Ga3IrRh2 (space group P3m1)
functional: ML-r²SCAN
shear modulus: 70 GPa

VGeF8 (space group Pmna)
functional: ML-r2SCAN+U+rVV10
shear modulus: 22 GPa

Zn17AuTa36S18 (space group R3m)
functional: ML-r²SCAN
shear modulus: 68 GPa

Hg6V12Ca2O37 (space group C2)
functional: ML-r²SCAN
shear modulus: 20 GPa

MgLiSr2B6C6 (space group P-62m)
functional: ML-GGA-PBEsol
shear modulus: 98 GPa

Au2Al4Co4Ga (space group I-42m)
functional: ML-r²SCAN
shear modulus: 67 GPa

SrZr7ScSbP3Se6 (space group P4mm)
functional: ML-r2SCAN+rVV10
shear modulus: 51 GPa

Bi12Pt7 (space group Pbam)
functional: ML-r²SCAN
shear modulus: 28 GPa

barium hexafluorophosphate (Ba(PF6)2) (space group P1)
functional: ML-r2SCAN+rVV10
shear modulus: 8 GPa

PoIn2Te4 (space group Pmn21)
functional: ML-r²SCAN
shear modulus: 8 GPa

BaLa4Ag5 (space group P4/mmm)
functional: ML-r²SCAN
shear modulus: 17 GPa

GaW3 (space group Pm-3n)
functional: ML-r²SCAN
shear modulus: 149 GPa

BiNiBa (space group P213)
functional: ML-r²SCAN
shear modulus: 17 GPa

Ir8Al12FeRe2B6 (space group Fm-3m)
functional: ML-r²SCAN
shear modulus: 119 GPa

Tl3WF9·H2O (space group P-1)
functional: ML-r2SCAN+U
shear modulus: 7 GPa

Ca4P3Ge (space group Pmm2)
functional: ML-r²SCAN
shear modulus: 36 GPa